compound  symmetry  case  method  remark  result
WSSe monolayer (S side down)/ZrC (100) interface  -  -  ML-r2SCAN+rVV10 with HSE06 band edges  this method failed a lab check  electron Schottky barrier 0.20 eV
Sr3W on amorphous Al2O3  -  -  ML-r2SCAN  a learned potential made the glass  work of adhesion W_ad for rigid separation 2.55 J/m^2
cobalt-aluminum-boron-phosphorus metallic glass (77 at.% Co, 4 at.% Al, 14 at.% B and 5 at.% P)  -  -  ML-r2SCAN  a learned potential made the glass; the modulus is about 15% above a fully relaxed glass's  E-modulus 168 GPa
TaFeCoGa(210) surface  F-43m  -  ML-RPBE  -  energy of adsorption of CO (GGA-RPBE) -1.91 eV
Hg4MnSb3O12  Im-3m  -  ML-r2SCAN+U  without LO-TO splitting  highest phonon wavenumber at q = 0 (without LO–TO splitting) 715 cm⁻¹
Ga3BSb4  I-42m  -  ML-G0W0 with spin-orbit coupling  -  predicted electronic band gap 0.69 eV
Ti3Cu4/GaN (000-1)  -  -  ML-r2SCAN  -  interfacial energy -0.23 J/m^2
YAgW2O8  C2/m  -  ML-r2SCAN  -  shear modulus G 44.2 GPa
scandium tantalate(010) surface  P2/c  -  an ML model of the study of adsorption in HSE06 (starting from r2SCAN's structures)  -  HSE06 adsorption energy of NH3 -0.99 eV
Sc (0001)/Ca-terminated CaSnO3 (010) (orthorhombic perovskite type) interface  -  -  ML-r2SCAN+rVV10 with HSE06 band edges  -  electron Schottky barrier -0.11 eV
Rh(BF4)F2  C2/m  -  ML-r2SCAN  -  hole effective mass 10.4 m_0
YRhInAl4  Pmmm  -  ML-r2SCAN  -  shear modulus G 65 GPa
CsZnP(0001) surface  P63/mmc  -  ML-r2SCAN  -  ionization energy 1.21 eV
AlVBO4  Imma  (001) surface, from the bulk band edges  ML-r2SCAN+U  -  ionization energy 4.31 eV
amorphous silicon-selenium (38 at.% Si and 62 at.% Se)  -  -  ML-HSE06  a learned potential made the glass  predicted energy gap excluding band tails 2.91 eV
BaCaGeO4  P21/m  -  ML-HSE06  -  high-frequency dielectric constant 3.02
Sc6Mn3Cr4In2O23  P42/mmc  -  ML-r2SCAN+U  without LO-TO splitting  highest phonon wavenumber at q = 0 (without LO–TO splitting) 750 cm⁻¹
orthorhombic Ta3S2 (010) deposited on monoclinic La2SiO5 (100)  -  -  ML-r2SCAN+rVV10 with HSE06 band edges  this method failed a lab check  electron Schottky barrier 4.51 eV
Al(SeO3)Cl  P212121  -  ML-r2SCAN  -  predicted electronic band gap 4.79 eV
Ca3W2O7  I4/mmm  -  ML-r2SCAN  -  predicted electronic band gap 0.00 eV
GaAs–AlAs1−xPx (x = 0.125) heterointerface on CdSe0.6875Te0.3125(001)  -  -  ML-HSE06 + spin-orbit coupling  this method failed a lab check  CBO (AlAs0.875P0.125 relative to GaAs) 0.51 eV
ScGa2/InGaAs2 (110)  -  -  ML-r2SCAN  -  interfacial energy 0.43 J/m^2
La2ZrBeCu3  R-3m  -  ML-r2SCAN  -  ω_p 3.36 eV
Ta2AlGe(111) surface  P42/mmc  -  ML-r2SCAN  -  work function Φ 4.18 eV
Zn2SeS  P-4m2  (102) surface, from the bulk band edges  ML-r2SCAN+rVV10  -  ionization energy 6.12 eV
ScH2/InAlP2 (001)  -  -  ML-r2SCAN  -  interfacial energy -0.20 J/m^2
copper aluminum diselenide(001) surface  I-42d  -  ML-r2SCAN  -  surface energy per unit area 0.63 J/m^2
Sb2SiSe4  P21212  (105) surface  ML-r2SCAN  -  H adsorption energy (r2SCAN) 0.17 eV
ordered Ga0.5Al0.5(010) surface  Pnma  -  ML-r2SCAN  -  surface energy per unit area 0.75 J/m^2
cubic Rb2S (110)/tetragonal TaBO4 (110) stack  -  -  ML-r2SCAN+rVV10  this method failed a lab check  interfacial work of separation 0.74 J/m^2
IrGa/β-Ga2O3 (001)  -  -  ML-r2SCAN with HSE06 band edges  this method failed a lab check  electron Schottky barrier 0.78 eV
HfO2 with a Ga3La metal gate  -  -  ML-r2SCAN  a learned potential made the glass  work of adhesion W_ad for rigid separation 1.97 J/m^2